Approximate values from a learned model for possibly hypothetical materials (not first-principles results)

[ML-r2SCAN+rVV10] hexagonal Tb10In3Sb3 (20-21) surface (P-62m): E_vac − EF = 3.6 eV
[ML-r2SCAN+rVV10] Zr2InGaCu2Te6 (P-43m): ΔHf = -0.5 eV per atom